Estimates, from a fitted model

For each compound: ML-estimated forbidden gap [eV]; ML-estimated thermal expansion coefficient α [10⁻⁶/K]; ML-estimated bulk modulus [gigapascals]; ML-estimated elastic modulus [GPa]
CsDySe₂ (R-3m) is 3.0, 16.0, 39.2, 58
Co₀.₆Cu₀.₄NbO₂ is 0.9, 8.8, 179, 187
CuInS₁.₇₃Se₀.₂₇ (I-42d) is 1.3, 8.9, 66, 68
Cs₂AgBiBr₅.₁₅I₀.₈₅ is 2.2, 25.8, 22.2, 22.7
TiDy₄Li₄S₆O₁₂ is 2.5, 12.7, 78, 93
LaHS₂ is 3.2, 13.7, 49.7, 59
Sr₀.₉Sn₀.₁S is 3.3, 14.4, 55, 81
InEuRbS₃ is 2.2, 17.2, 28.5, 39.8
Al₄Ho₂O₉ is 6.5, 7.2, 190, 277
CeNaRb₂Cl₆ is 3.7, 26.5, 20.4, 25.3
Co₂P₀.₂As₀.₈HO₅ is 3.5, 9.0, 83, 86
Ba4Sb3Se8Cl is 1.5, 18.0, 31.6, 43.0
AuCsC₂N₂ is 3.8, 24.0, 13.7, 18.1
Sn2SbS1.9Se0.1I3 is 1.6, 22.3, 19.9, 24.6
NaPH₂O₃ (P2₁/c) is 7.9, 28.1, 28.7, 40.9
W₂Rb₄Cl₁₀O is 1.5, 31.4, 17.0, 21.7
Ca0.33Sr2.67O4 is 4.1, 14.2, 90, 117
BiSI0.98Cl0.02 is 1.6, 22.5, 23.5, 31.0
ZnSr₂SO₆ is 5.6, 13.4, 110, 112
CsCd6Ge2Sb4As3 is 0.60, 13.5, 40.2, 48.2
CsB₅SrTe₉ is 1.6, 18.9, 19.0, 27.4
GaNa₅S₄ is 3.4, 26.6, 31.1, 35.9
YS₆P₂Au (P-1) is 2.2, 12.7, 30.8, 41.2
Si₂Ag₅Al₄AsS₁₄ is 2.7, 10.1, 41.7, 47.2